PdZnIn2 (space group No. 38) / ML-r2SCAN / bulk modulus 83 GPa
Ca3Ac2Mg13O19 (space group No. 9), temperature: 300 / ML-r2SCAN+rVV10 / mean lattice thermal conductivity with one isotope of each element at 300 K by the Boltzmann equation in r2SCAN 3.04 W/(m K)
As11Se39Te50 glass / ML-r2SCAN+rVV10 (remark: a learned potential made the glass) / Young's modulus 17.0 GPa
Cu2AlSi3 (space group Amm2), (113) surface / ML-RPBE / adsorption energy of H by RPBE -0.38 eV